Estimated by a model fitted to DFT

monoclinic zirconia, In_Zr-Si_Zr by ML-estimated HSE06 -> binding energy (positive if they attract) (between neutral defects) 0.76 eV
monoclinic hafnium oxide (P21/c), Sc_Hf-Si_Hf by ML-predicted HSE06 (remark: shallow levels aren't counted) -> transition level above valence band (+2/+1) 0.26 eV
2H-WS2 (P63/mmc), Se on S's site next to Zn on W's site by ML-HSE06 -> binding energy (positive if they attract) (Se_S(0) + Zn_W(-2) → Se_S–Zn_W(-2)) 0.02 eV
zinc blende SiGe (F-43m), As_Si-S_Ge, ordered alloy phase by ML-HSE06 -> binding energy (positive if they attract) (As_Si(+1) + S_Ge(0) → As_Si–S_Ge(+1)) 1.09 eV
anatase (titanium dioxide), C_i-Ni_i by estimated HSE06 -> binding energy (positive if they attract) (C_i(+1) + Ni_i(+1) → C_i–Ni_i(+2)) 0.4 eV
2H-tungsten diselenide, Ba_W-Na_W by ML-estimated HSE06 -> binding energy (positive if they attract) (Ba_W(0) + Na_W(0) → Ba_W–Na_W(0)) 2.51 eV
silicon carbide (P63mc), In–vacancy pair moving on the C sublattice, 4H, q = -1 by surrogate r2SCAN -> migration barrier 5.23 eV
gallium arsenide, Nb at the Ga position adjacent to the vanadium interstitial by ML-estimated HSE06 -> binding energy (positive if they attract) (Nb_Ga(+1) + vanadium_i(+2) → Nb_Ga–vanadium_i(+3)) -0.17 eV